# Approximate values from a learned model for possibly hypothetical materials (not calculations)

Within ML-r2SCAN+rVV10 and r2SCAN, AgZn<sub>2</sub>TlSe<sub>4</sub> [P2<sub>1</sub>/c] is found to have an intensity of the strongest IR band of 216 km/mol.
AcOBr [P4/nmm] was studied in ML-DFT-r2SCAN, where its intensity of the strongest IR band equals 1228 km/mol.